Machine-learning estimates

compound & space group & method & estimated band gap [eV] \\
\hline
triclinic Bi4 Cl2 O11 Pu2 & P$\bar{1}$ & ML-hybrid DFT (HSE06) & 2.42 \\
triclinic Au1 H1 Mo1 O5 & P$\bar{1}$ & ML-HSE06+D3 & 2.82 \\
monoclinic At1 Cl5 K6 & C2/m & ML-hybrid DFT (HSE06) & 4.99 \\
orthorhombic Ag1 Sb1 Se1 & Pmn2$_{1}$ & ML-hybrid DFT (HSE06) & 0.00 \\
trigonal In1 S6 Sn1 Ta1 & P312 & an ML model of an optimally tuned hybrid with spin-orbit coupling & 1.17 \\
IInUCl6 & P-31c & ML-hybrid DFT (HSE06) & 2.09 \\
CaBiCuSe3 & P21/m & ML-hybrid DFT (HSE06) & 1.54 \\
monoclinic Cs1 Na1 S2 Zn1 & C2/c & ML-hybrid DFT (HSE06) & 3.64 \\
cubic C3 Cs1 N3 Ru1 & I$\bar{4}$3m & ML-hybrid DFT (HSE06) & 4.14 \\
tetragonal As1 Br12 Sb2 Sc12 Se3 & P4/mmm & ML-hybrid DFT (HSE06) & 0.00 \\
orthorhombic Al1 Ca3 Se1 & Pnma & ML-evGW0 & 0.52 \\
AuAl5Se8 & C2 & ML-hybrid DFT (HSE06) & 1.97 \\
hexagonal tripotassium bismuthide & P6$_{3}$/mmc & ML-hybrid DFT (HSE06) & 0.34 \\
orthorhombic Ge12 Pb1 S18 Sn2 & Imm2 & ML-hybrid DFT (HSE06) & 1.63 \\
orthorhombic Cl2 O2 U1 & Pmc2$_{1}$ & ML-hybrid DFT (HSE06) & 3.13 \\
hexagonal As1 Ba1 Hg1 K1 & P6$_{3}$ & ML-hybrid DFT (HSE06) & 1.03 \\